- AgLi5B6C6 in R-3m: ML-TASK predicted bandgap 0.7 eV
- Ru10Nb3Sr2O28 in P1: ML-PBEsol+U ε_s 30
- Bi2Te3 (0001)/MgTe2 (110) junction: ML-r²SCAN+rVV10 with HSE06 band edges VBM of the film relative to the substrate -0.2 eV
- WMoRa4O10 in Pna21: ML-r2SCAN average linear thermal expansion coefficient at 300 K 14 ppm/°C
- Fe6BeGe in P4/mmm, (110) surface plane: ML-r2SCAN surface energy per unit area 2.1 J m⁻²
- RuNiLaAs2 in P4/nmm: ML-r2SCAN formation enthalpy -0.9 eV/atom
- Mg2SbN3 in Cmc21, silicon atom occupying a nitrogen lattice site: ML-r²SCAN with HSE06 band edges (remark: further charges may be stable) (-1/0) charge transition level above the VBM 2.2 eV
- ZrS (001) with a BeTe (110) overlayer: ML-r²SCAN+rVV10 (remark: this method failed a lab check) work of separation W_sep 0.4 J m⁻²
- amorphous hafnium tantalum oxide (Hf0.78Ta0.22O2.11): ML-r²SCAN+rVV10 (remark: a learned potential made the glass) mass density ρ_m 9.2 g/cm^3
- LiZnP (110) with a hexagonal Co (0001) overlayer: ML-r²SCAN+rVV10 (remark: this method failed a lab check) work of separation W_sep 2.0 J m⁻²
- zinc-blende BN (100)/AgGaS2 (101) junction: ML-r²SCAN+rVV10 with HSE06 band edges VBM of the film relative to the substrate -0.8 eV
- SnAlF7 in Imma, (010) surface plane: ML-r²SCAN+rVV10 surface energy per unit area 0.4 J m⁻²
- amorphous Sb39Se36Te25: ML-r²SCAN+rVV10 (remark: a learned potential made the glass) mass density ρ_m 5.5 g/cm^3
- Si3Ge (110) [diamond structure (100)] with a TaN (10-10) (P-6m2) overlayer: ML-r²SCAN+rVV10 (remark: this method failed a lab check) work of separation W_sep 1.5 J m⁻²
- YAgC2O6 in C2/c: ML-HSE06 high-frequency dielectric constant 2.9
- RuCa2K3O6 in C2/m: ML-HSE06 predicted bandgap 3.0 eV